A fitted model's guesses for materials that may not exist.

[ML-r2SCAN] Ag3 La5 (No. 123): cohesive energy E_c = 3.71 eV/atom
[ML-r2SCAN] Ga1 Ge1 Ir1 La3 Pd4 Sb1 (No. 99): smallest intraband plasma frequency = 2.42 eV
[ML-r2SCAN] O5 Si2 Sr1 (No. 62): electron Fröhlich parameter α_e = 2.70
[ML-r2SCAN] Au1 Mn2 Sc2 Ti2 Zn1 (No. 115), neutral scandium-site vacancy, Sc-rich: defect formation energy (no ionic relaxation) = 2.47 eV